1. BaIn2P2 (space group P2/m, #10): ML-HSE06 estimated bandgap energy 1.1 eV
2. C12H22Br2 (space group C2/c, #15): ML-r2SCAN+rVV10 effective mass of electrons 2.1 m₀
3. Ca18YLuAs4Se15 (space group P-1, #2), temperature: 300: ML-r²SCAN direction-averaged phonon thermal conductivity of the isotopically pure crystal at 300 K from the Boltzmann transport equation with r2SCAN 6 W m⁻¹ K⁻¹
4. Y0.5Bi0.5LuO3/SrTiO3, (001) orientation, at the in-plane lattice constant of GdScO3: an ML model of a dielectric-dependent hybrid+SOC (remark: this method failed a lab check) Ev(Y0.5Bi0.5LuO3) - Ev(SrTiO3) 0.9 eV